Machine-learning estimates, not calculations

With estimated r2SCAN, we obtain for Si migration by the vacancy mechanism in ZrO2 (P42/nmc) (tetragonal, on Zr's site, paired with a vacancy of Zr, charge -4) a migration energy of 2.72 eV.

With estimated r2SCAN, we obtain for Br atom at an interstitial site carrying total charge +3 in GeO2 (rutile) a migration barrier of 1.36 eV.

With ML-predicted HSE06, we obtain for Ge migration by the interstitial mechanism in Y2O3 (Ia-3) (bixbyite, charge +2) a migration barrier of 1.58 eV.

With ML-r2SCAN, we obtain for the Mo_Si-V_Si pair with charge +1 in 4H-SiC a hopping barrier for long-range diffusion of 5.55 eV.

With estimated r2SCAN, we obtain for O_Te + V_Te complex [+4] in zinc-blende ZnTe a rate-limiting migration barrier of 1.31 eV.

With ML-estimated HSE06, we obtain for N in interstitial configuration in charge state 0 in zinc-blende GaP an energy barrier for diffusion (excluding formation) of 1.34 eV.